# Predictions of a model fitted to DFT for known or invented materials (not first-principles results)

A neutral O vacancy in B4Al3O10 (I4/mmm) (O-rich) was studied in ML-r2SCAN meta-GGA, where its defect formation energy equals 5.3 eV.
A neutral Ni vacancy in Ag2NiGa3 (P-3m1) (Ni-rich) was studied in ML-r2SCAN meta-GGA, where its defect formation energy equals 0.7 eV.
Within ML-DFT (PBEsol), a neutral C vacancy in TiTa2AlC2 (P63/mmc) (C-rich) is found to have a defect formation energy of 2.5 eV.
A neutral vacant O site (Va_O) in MgC₂O₄ (#14) (O-rich conditions) was studied in ML-r2SCAN+U, where its defect formation energy equals 4.6 eV.
Within ML-r2SCAN meta-GGA, a neutral vacant La site (Va_La) in La₂Cu₂Fe (#15) (La-rich conditions) is found to have a defect formation energy of 2.0 eV.
Within ML-r2SCAN+rVV10, a neutral vacant Fe site (Va_Fe) in Fe₂VS₃ (#11) (Fe-rich conditions) is found to have a defect formation energy of 1.0 eV.
Within ML-r2SCAN+U, a neutral vacant Cr site (Va_Cr) in SrCaCr₄O₈ (#5) (Cr-rich conditions) is found to have a defect formation energy of 5.1 eV.
Within ML-r2SCAN+rVV10, a neutral vacant Mo site (Va_Mo) in WMoSe₄ (#187) (Mo-rich conditions) is found to have a defect formation energy of 6.0 eV.
Within ML-r2SCAN+rVV10, a neutral Ga vacancy in Ga10Sn2Bi3Sb (P-3m1) (Ga-rich) is found to have a defect formation energy of 0.3 eV.
A neutral vacant Nb site (Va_Nb) in NbIrSi (#62) (Nb-rich conditions) was studied in ML-r2SCAN meta-GGA, where its defect formation energy equals 3.3 eV.
Within ML-r2SCAN+rVV10, a neutral vacant Hf site (Va_Hf) in HfS₂ (#164) (Hf-rich conditions) is found to have a defect formation energy of 8.6 eV.
A neutral vacant O site (Va_O) in Bi₂SiO₅ (#15) (O-rich conditions) was studied in ML-r2SCAN meta-GGA, where its defect formation energy equals 3.9 eV.
Within ML-r2SCAN meta-GGA, a neutral vacant Ca site (Va_Ca) in Ca₂Pd₂Ge (#15) (Ca-rich conditions) is found to have a defect formation energy of 2.3 eV.
A neutral Ca vacancy in CaCu3 (R-3m) (Ca-rich) was studied in ML-r2SCAN meta-GGA, where its defect formation energy equals 2.0 eV.
Within ML-r2SCAN+U, a neutral vacant Te site (Va_Te) in Ba₂CoTeO₆ (#14) (Te-rich conditions) is found to have a defect formation energy of 8.9 eV.
Within ML-r2SCAN meta-GGA, a neutral vacant O site (Va_O) in LuScO₃ (#148) (O-rich conditions) is found to have a defect formation energy of 7.1 eV.